These calculated values have been blurred a little, so none is exact.

The approximate r2SCAN (Ansatz, on a learned potential's structure, coarse mesh) value of the segregation energy normalized by the number of defects for the Σ9(221) Cu GB co-doped with C at interstitial positions 1 and 3 and with O and S replacing Cu at the loose and tight sites, respectively is -0.8 eV.
Within approximate DFT (r2SCAN), the impurity segregation energy (interface minus bulk InP) for substitutional C on the As or P site at the In0.5Ga0.5As/InP(001) heterointerface (0.72×10¹⁴ per cm²) comes to about -0.2 eV.
The complex binding energy (energy cost of separating the pair) for neutral pair from neutral constituents for Li on Ga's site next to Zn on Ga's site in beta-Ga2O3 (C2/m), according to approximate hybrid DFT (HSE06), is about 1.55 eV.
At the approximate r2SCAN+rVV10 with HSE06 band edges level, the VBM of BN relative to AgLaOS for a hexagonal BN(0001)/tetragonal AgLaOS(001) heterostructure is about -2.69 eV.
For a system consisting of S for Ge in plane 1 (site 7, with 3 Ti, 1 Ge and 2 Si as neighbours) at a contact of amorphous Ti0.50(Si,Ge)0.50 on Si0.5Ge0.5, wide sample 2, the approximate HSE06 + SOC ΔSBH for electrons is about -0.05 eV.
When P migration by the interstitial mechanism in HfZrO4 (Pc, ordered ferroelectric, charge -1) is treated with approximate DFT (r2SCAN), the migration energy barrier along the [0 0 1] direction is 0.6 eV.
Checked the approximate DFT (r2SCAN) solute energy relative to the main interface site (substituted for Ge, second atomic layer on the Si0.5Ge0.5 side) for Si0.5Ge0.5 on (001) Si with Bi substitution for either Ge or Si at the interface (1.69×10¹⁴ per cm²) (remark: the alloy is an ordered stand-in) and got 0.02 eV.
In this work, the (+3/+1) CTL below the CBM for H(i)–V(O) in bixbyite Sc2O3 (remark: the atom fills the vacancy) at the approximate hybrid DFT (HSE06) level is 3.30 eV.
